Machine-learning estimates, not calculations

We ran ML-r2SCAN+rVV10 on a silicon carbide (110) (F-43m)/monoclinic yttrium tantalate (010) stack and found that its work of separation W<sub>sep</sub> is 1.6 J/m2. We ran ML-r2SCAN+rVV10 on a cubic LaCd(100)/cubic zinc selenide (100) stack (remark: this method failed a lab check: work of separation) and found that its work of separation W<sub>sep</sub> is 2.6 J/m2. When a film of gold(001) on magnesium fluoride (100) is calculated with ML-r2SCAN+rVV10 (remark: this method failed a lab check: a work of adhesion's change between two substrates), the work of separation W<sub>sep</sub> is 0.4 J/m2. When a cubic carbon(110)/rhombohedral barium hexafluorogermanate (01-12) stack is calculated with ML-r2SCAN+rVV10, the work of separation W<sub>sep</sub> is 0.8 J/m2. We ran ML-r2SCAN+rVV10 on a cubic hafnium nitride (100)/cubic Laves phase LuIr<sub>2</sub>(110) stack and found that its work of separation W<sub>sep</sub> is 3.7 J/m2. When a Cu3Au-type HfIr<sub>3</sub>(100)/cubic rubidium sulfide (110) stack is calculated with ML-r2SCAN+rVV10 (remark: this method failed a lab check: work of separation), the work of separation W<sub>sep</sub> is 1.5 J/m2. We ran ML-r2SCAN+rVV10 on a cubic lanthanum tristannide (110)/rhombohedral trinickel diselenide (01-12) stack and found that its work of separation W<sub>sep</sub> is 1.6 J/m2. When a B1 lanthanum bismuthide (100)/tetragonal Ti<sub>5</sub>Si<sub>4</sub>(101) stack is calculated with ML-r2SCAN+rVV10, the work of separation W<sub>sep</sub> is 1.6 J/m2. We ran ML-r2SCAN+rVV10 on a hexagonal manganese bismuth (10-10)/tetragonal barium orthostannate (001) stack (remark: this method failed a lab check: work of separation) and found that its work of separation W<sub>sep</sub> is 0.4 J/m2. We ran ML-r2SCAN+rVV10 on Pm-3m MgPd(110) on P-3m1 Ti2O(10-10) and found that its work of separation W<sub>sep</sub> is 3.2 J/m2. We ran ML-r2SCAN+rVV10 on a tetragonal niobium phosphide (101)/AlB2-type ThNi<sub>2</sub>(10-11) stack and found that its work of separation W<sub>sep</sub> is 3.6 J/m2. We ran ML-r2SCAN+rVV10 on I-42d CuGaS2(101) on F-43m ZnS(110) and found that its work of separation W<sub>sep</sub> is 0.5 J/m2. We ran ML-r2SCAN+rVV10 on a cubic trimolybdenum silicide (100)/body-centered cubic niobium(110) stack and found that its work of separation W<sub>sep</sub> is 4.5 J/m2. When Fm-3m ScB12(111) on Im-3m Cs(100) is calculated with ML-r2SCAN+rVV10, the work of separation W<sub>sep</sub> is 1.2 J/m2. We ran ML-r2SCAN+rVV10 on an orthorhombic platinum dioxide (010)/cubic strontium sulfide (100) stack and found that its work of separation W<sub>sep</sub> is 1 J/m2. We ran ML-r2SCAN+rVV10 on a monoclinic zirconium tritelluride (001)/trigonal germanium dioxide (10-10) stack (remark: this method failed a lab check: work of separation) and found that its work of separation W<sub>sep</sub> is 0.5 J/m2. We ran ML-r2SCAN+rVV10 on a film of sodium(110) on Sr-terminated strontium zirconate (010) (remark: this method failed a lab check: a work of adhesion's change between two substrates) and found that its work of separation W<sub>sep</sub> is 0.5 J/m2. We ran ML-r2SCAN+rVV10 on P4/nmm ThOS(001) on I41/amd BaCu2O2(001) and found that its work of separation W<sub>sep</sub> is 1.1 J/m2. When a rhombohedral Pt<sub>3</sub>Te<sub>4</sub>(0001)/cubic Mo<sub>3</sub>Ge(111) stack is calculated with ML-r2SCAN+rVV10, the work of separation W<sub>sep</sub> is 2.3 J/m2. We ran ML-r2SCAN+rVV10 on a β-DyH<sub>2</sub>(111)/orthorhombic potassium peroxide (111) stack (remark: this method failed a lab check: work of separation) and found that its work of separation W<sub>sep</sub> is 0.5 J/m2. When a cubic TiRu(111)/orthorhombic potassium triselenide (110) stack is calculated with ML-r2SCAN+rVV10 (remark: this method failed a lab check: work of separation), the work of separation W<sub>sep</sub> is 2.6 J/m2. When a hexagonal niobium nitride (10-11)/hexagonal BaAg<sub>5</sub>(0001) stack is calculated with ML-r2SCAN+rVV10, the work of separation W<sub>sep</sub> is 2.3 J/m2. When a cubic zinc sulfide (110)/tetragonal dysprosium oxytelluride (101) stack is calculated with ML-r2SCAN+rVV10, the work of separation W<sub>sep</sub> is 0.6 J/m2. When P21212 Pd7Se4(110) on R-3m Ti5Al2C3(0001) is calculated with ML-r2SCAN+rVV10, the work of separation W<sub>sep</sub> is 4.4 J/m2.